# Predictions of a model fitted to DFT for materials that may not exist

Formula & Symmetry & Method & Light transmittance τ$_{v}$ of a 10 nm layer [%] \\
\hline
SrCa3Zn8 & R3m & ML-r2SCAN & 33.5 \\
Sc3Zr4Al & Immm & ML-r2SCAN & 21.7 \\